Machine-learning estimates, not calculations

{"formula": "m-ZrO2", "case": "Ti substituting for Zr complexed with antisite O on the Zr sublattice", "xc": "ML-predicted HSE06 hybrid DFT", "binding energy (positive if they attract) (O_Zr(-1) + Ti_Zr(0) → O_Zr–Ti_Zr(-1)) [eV]": 0.46}
{"formula": "cubic BN", "sg": "F-43m", "case": "Cr at an interstitial site complexed with Al substituting for B", "xc": "ML-HSE06 hybrid DFT", "binding energy (positive if they attract) (between neutral defects) [eV]": 0.6}
{"formula": "tetragonal SrTiO3", "sg": "I4/mcm", "case": "W substituting for Sr complexed with Mg substituting for Sr", "xc": "ML-estimated HSE06 hybrid DFT", "binding energy (positive if they attract) (Mg_Sr(0) + W_Sr(0) → Mg_Sr–W_Sr(0)) [eV]": 0.04}
{"formula": "ZnTe", "sg": "F-43m", "case": "Al on Zn's site next to Mo on Zn's site", "xc": "ML-estimated HSE06 hybrid DFT", "binding energy (positive if they attract) (Fermi level at the valence band's top) [eV]": -0.18}
{"formula": "diamond cubic Si", "sg": "Fd-3m", "case": "Ag on Si's site next to Al on Si's site", "xc": "surrogate HSE06 hybrid DFT", "binding energy (positive if they attract) (Ag_Si(+1) + Al_Si(-1) + h⁺ → Ag_Si–Al_Si(+1)) [eV]": 1.32}
{"formula": "cuprite Cu2O", "case": "missing O atom complexed with N substituting for O", "xc": "ML-predicted HSE06 hybrid DFT", "binding energy (positive if they attract) (N_O(+1) + v_O(0) → N_O–v_O(+1)) [eV]": 0.24}
{"formula": "α-Al2O3", "sg": "R-3c", "case": "Li on Al's site next to Ti on Al's site", "xc": "ML-HSE06 hybrid DFT", "binding energy (positive if they attract) (Li_Al(-2) + Ti_Al(-1) → Li_Al–Ti_Al(-3)) [eV]": -0.91}
{"formula": "alpha-quartz SiO2", "sg": "P3221", "case": "K at an interstitial site complexed with Nb substituting for Si", "xc": "estimated HSE06 hybrid DFT", "binding energy (positive if they attract) (Nb_Si(0) + K_i(-1) → Nb_Si–K_i(-1)) [eV]": 1.45}